formula & theory & remark & static relative permittivity \\
\hline
amorphous Zr53Ba47 oxynitride with 24% N & ML-r²SCAN & a learned potential made the glass & 18.7 \\